Learned estimates of DFT results for real and hypothetical materials (not first-principles results):

| formula | method | remark | result |
|---|---|---|---|
| InP₀.₈₁₂₅Sb₀.₁₈₇₅/GaAs interface, coherently strained to (110)-oriented InP | ML-HSE06 + SOC | this method failed a lab check | barrier height for electrons going from InP₀.₈₁₂₅Sb₀.₁₈₇₅ to GaAs -0.22 eV |
| Cd₀.₅₆₂₅Mg₀.₄₃₇₅S₀.₅Se₀.₅/InAs interface, coherently strained to (001)-oriented InP | ML-HSE06 + SOC | this method failed a lab check | barrier height for electrons going from Cd₀.₅₆₂₅Mg₀.₄₃₇₅S₀.₅Se₀.₅ to InAs -0.63 eV |
| Al₀.₂₅Ga₀.₇₅N/Mg₀.₂₅Cd₀.₂₅Zn₀.₅O interface, coherently strained to (0001)-oriented ZnO | ML-HSE06 + SOC | this method failed a lab check | barrier height for electrons going from Al₀.₂₅Ga₀.₇₅N to Mg₀.₂₅Cd₀.₂₅Zn₀.₅O -0.84 eV |
| In₀.₃₁₂₅Al₀.₆₈₇₅As₀.₃₁₂₅P₀.₃₇₅Sb₀.₃₁₂₅/MgS interface, coherently strained to (110)-oriented GaAs | ML-HSE06 + SOC | this method failed a lab check | barrier height for electrons going from In₀.₃₁₂₅Al₀.₆₈₇₅As₀.₃₁₂₅P₀.₃₇₅Sb₀.₃₁₂₅ to MgS 0.43 eV |
| AlAs/In0.1875Al0.8125As0.25Sb0.75 on GaSb(001) | ML-HSE06 + SOC | this method failed a lab check | barrier height for electrons going from AlAs to In₀.₁₈₇₅Al₀.₈₁₂₅As₀.₂₅Sb₀.₇₅ 0.61 eV |
| Al₀.₈₇₅Ga₀.₁₂₅N/In₀.₂₅Al₀.₅Ga₀.₂₅N interface, coherently strained to (101̄0)-oriented GaN | ML-HSE06 + SOC | this method failed a lab check | barrier height for electrons going from Al₀.₈₇₅Ga₀.₁₂₅N to In₀.₂₅Al₀.₅Ga₀.₂₅N -1.09 eV |
| Al₀.₁₈₇₅Ga₀.₈₁₂₅As/Al₀.₀₆₂₅Ga₀.₉₃₇₅As interface, coherently strained to (001)-oriented AlAs₀.₅₆₂₅P₀.₄₃₇₅ | ML-HSE06 + SOC | this method failed a lab check | barrier height for electrons going from Al₀.₁₈₇₅Ga₀.₈₁₂₅As to Al₀.₀₆₂₅Ga₀.₉₃₇₅As -0.09 eV |
| CdTe/Hg₀.₅₆₂₅Cd₀.₄₃₇₅Te interface, coherently strained to (001)-oriented Hg₀.₆₂₅Mg₀.₃₇₅Te | ML-HSE06 + SOC | this method failed a lab check | barrier height for electrons going from CdTe to Hg₀.₅₆₂₅Cd₀.₄₃₇₅Te -0.67 eV |